A machine-learned model estimated all of the following values to approximate the stated functional; they are not calculations or measurements. Some random noise has been added.

We consider C occupying one S site and the Ag_Mo substitutional defect in adjacent positions in the monolayer MoS2 lattice, for which the ML-HSE06 binding energy (cost of moving the two defects far apart, all species neutral) is 1.5 eV.
The value we adopt for the ML-HSE06 defect-defect binding energy of an extra Ni atom between lattice sites adjacent to an extra N atom between lattice sites in Ga2O3 (C2/m) (remark: all defects neutral) is about 4.32 eV.
Estimated neutral binding energy (referenced to the two isolated neutral defects, positive if pairing is favoured) for a single Sc interstitial paired with C substituting for Te at nearest-neighbour distance in zinc-blende CdTe (ML-HSE06): 2.9 eV.
ML-HSE06 predicts the neutral-state binding energy for the first-neighbour pair formed by substitutional Ta on the Hf site and substitutional Sb on the O site in HfSiO4 to be 3.0 eV.
The value we adopt for the ML-HSE06 pair stabilization energy (energy saved by combining two neutral defects into a neutral complex) of the Ag_Hf substitutional defect as a nearest neighbour of a single Al atom replacing Hf in polar orthorhombic HfO2 is 0.22 eV.
For the binding energy (neutral pair relative to its separate neutral parts, positive if bound) for Cu at a site normally held by Ga and one Mn atom in an interstitial position in adjacent positions in the Ga2O3 (C2/m) lattice, the ML-HSE06 value is 5.3 eV.
The ML-HSE06 value of the defect-defect binding energy for the Ni adatom in the first coordination shell of Te at a site normally held by Se in monolayer WSe2 (remark: all defects neutral) is about 0.49 eV.
The association energy (energy released on pairing, with all species neutral) that ML-HSE06 assigns to the B-on-N substitution as a nearest neighbour of Sb at a site normally held by O in orthorhombic Si2N2O is 2.53 eV.
For the nearest-neighbour pair of a single H atom replacing N and Pt on the Ga sublattice in wurtzite GaN, the defect-pair binding energy (all species neutral, positive for attraction) at the ML-HSE06 level of theory is 3.3 eV.
The pairing energy (isolated neutral defects minus neutral pair, positive if bound) obtained with ML-HSE06 for a defect pair in monolayer MoS2 with an added Pt atom on top of the layer next to P substituting for Mo is 3.9 eV.
Density functional theory with ML-HSE06 puts the pair binding strength (energy by which the neutral pair lies below its separate neutral constituents) for the Cl interstitial immediately neighbouring the Ti_i defect in GaP (F-43m) at 1.40 eV.
The ML-HSE06 defect-pair binding energy (all species neutral, positive for attraction) for quartz-type GeO2 with the Sc-on-Ge substitution sitting right next to the V_O defect is 2.3 eV.
Using ML-HSE06, we find that the complex binding energy (sum of the two neutral formation energies minus that of the neutral pair) for an interstitial S atom and a single Na interstitial in adjacent positions in the rock-salt MgO lattice is 4.9 eV.
Q: What is the ML-HSE06 defect-pair binding energy (all species neutral, positive for attraction) for a complex of interstitial C and substitutional Ba at nearest-neighbour separation in diamond? A: 3.1 eV.
When Si substituting for O in the first coordination shell of interstitial Li in bixbyite Sc2O3 is treated with ML-HSE06, the pair binding energy (neutral charge states, negative if unbound) is 2.80 eV.
Method: ML-HSE06; property: defect binding energy (pair and separate parts all uncharged, positive means bound); structure: the Bi-on-Hf substitution as a nearest neighbour of the Se-on-O substitution in polar orthorhombic HfO2; value: 0.5 eV.
The ML-HSE06 value of the neutral-state binding energy for a single Cr interstitial and substitutional P on the As site side by side in AlAs (F-43m) is 0.31 eV.
For a system consisting of a vacant O site directly beside C on the O sublattice in ZnO (remark: all defects neutral), the ML-HSE06 pair binding energy is about 1.0 eV.
